## amorphous SiO2/HfO2 with an oxide layer of 75% Ca and 25% Gd
ML-r2SCAN meta-GGA results
remark: a learned potential made the glass; this method failed a lab check; the HfO2 is largely crystalline
Vth shift: -0.78 V

## a-SiO₂/a-HfO₂ interface with Ca–Ta oxide interlayer (cation ratio 75:25)
ML-r2SCAN meta-GGA results
remark: a learned potential made the glass; this method failed a lab check; the HfO2 is largely crystalline
Vth shift: -0.70 V

## a-SiO₂/a-HfO₂ interface with Na–Ba oxide interlayer (cation ratio 75:25)
ML-r2SCAN meta-GGA results
remark: a learned potential made the glass; this method failed a lab check; the HfO2 is largely crystalline
Vth shift: -1.57 V

## a-SiO₂/a-HfO₂ interface with Th–Y oxide interlayer (cation ratio 75:25)
ML-r2SCAN meta-GGA results
remark: a learned potential made the glass; this method failed a lab check; the HfO2 is largely crystalline
Vth shift: -0.38 V

## a-SiO₂/a-HfO₂ interface with Gd–Ho oxide interlayer (cation ratio 50:50)
ML-r2SCAN meta-GGA results
remark: a learned potential made the glass; this method failed a lab check; the HfO2 is largely crystalline
Vth shift: -0.39 V

## a-SiO₂/a-HfO₂ interface with Ge–V oxide interlayer (cation ratio 50:50)
ML-r2SCAN meta-GGA results
remark: a learned potential made the glass; this method failed a lab check; the HfO2 is largely crystalline
Vth shift: -0.18 V

## a-SiO₂/a-HfO₂ interface with PO_x interlayer (P dose 3.6×10¹⁴ cm⁻²)
ML-r2SCAN meta-GGA results
remark: a learned potential made the glass; this method failed a lab check; the HfO2 is largely crystalline
Vth shift: -0.48 V

## amorphous SiO2/HfO2 with an oxide layer of 50% La and 50% Ce, at 10.9×10¹⁴ cations/cm²
ML-r2SCAN meta-GGA results
remark: a learned potential made the glass; this method failed a lab check; the HfO2 is largely crystalline
Vth shift: -0.54 V

## amorphous SiO2/HfO2 with an oxide layer of 75% U and 25% Dy
ML-r2SCAN meta-GGA results
remark: a learned potential made the glass; this method failed a lab check; the HfO2 is largely crystalline
Vth shift: -0.19 V

## a-SiO₂/a-HfO₂ interface with Rb–Te oxide interlayer (cation ratio 50:50)
ML-r2SCAN meta-GGA results
remark: a learned potential made the glass; this method failed a lab check; the HfO2 is largely crystalline
Vth shift: -1.43 V

## a-SiO₂/a-HfO₂ interface with Ga–Ce oxide interlayer (cation ratio 75:25)
ML-r2SCAN meta-GGA results
remark: a learned potential made the glass; this method failed a lab check; the HfO2 is largely crystalline
Vth shift: -0.11 V

## a-SiO₂/a-HfO₂ interface with Pm–Po oxide interlayer (cation ratio 75:25)
ML-r2SCAN meta-GGA results
remark: a learned potential made the glass; this method failed a lab check; the HfO2 is largely crystalline
Vth shift: -0.76 V

## amorphous SiO2/HfO2 with an oxide layer of 50% W and 50% Sn
ML-r2SCAN meta-GGA results
remark: a learned potential made the glass; this method failed a lab check; the HfO2 is largely crystalline
Vth shift: -0.20 V

## a-SiO₂/a-HfO₂ interface with Ca–Mo oxide interlayer (cation ratio 75:25)
ML-r2SCAN meta-GGA results
remark: a learned potential made the glass; this method failed a lab check; the HfO2 is largely crystalline
Vth shift: -0.67 V

## a-SiO₂/rubidium oxide/a-HfO₂ heterostructure
ML-r2SCAN meta-GGA results
remark: a learned potential made the glass; this method failed a lab check; the HfO2 is largely crystalline
Vth shift: -2.19 V

## a-SiO₂/ytterbium oxide/a-HfO₂ heterostructure
ML-r2SCAN meta-GGA results
remark: a learned potential made the glass; this method failed a lab check; the HfO2 is largely crystalline
Vth shift: -0.25 V